As1 La1 O4 (P-1), N(i) by ML-r2SCAN, against HSE06's band edges => depth of the defect's deepest level from the nearer band edge 2.8 eV
Mg3AlN3 (magnesium aluminum nitride) (P6_3/mmc), C(i) by ML-r2SCAN, against HSE06's band edges => depth of the defect's deepest level from the nearer band edge 1.1 eV
In3GaO6 (Ia-3), interstitial Na by ML-r2SCAN, against HSE06's band edges => depth of the defect's deepest level from the nearer band edge 0.27 eV
TiO2 (titanium oxide) (Pbca), Ru(i) by ML-r2SCAN, against HSE06's band edges => depth of the defect's deepest level from the nearer band edge 1.4 eV
Cs3HgCl5 (Pnma), interstitial Be by ML-r2SCAN+rVV10, against HSE06's band edges => depth of the defect's deepest level from the nearer band edge 1.8 eV
ZnGaAlO4 (zinc gallium aluminum oxide) (Imma), Cr(Ga) by ML-r2SCAN, against HSE06's band edges => depth of the defect's deepest level from the nearer band edge 1.5 eV
Ni12Lu14O33 (nickel lutetium oxide) (I-4), H(i) by ML-r2SCAN, against HSE06's band edges => depth of the defect's deepest level from the nearer band edge 1.2 eV
Cr1 Cs1 P2 S4 Se3 (C2), Br(i) by ML-r2SCAN+rVV10, against HSE06's band edges => depth of the defect's deepest level from the nearer band edge 1.2 eV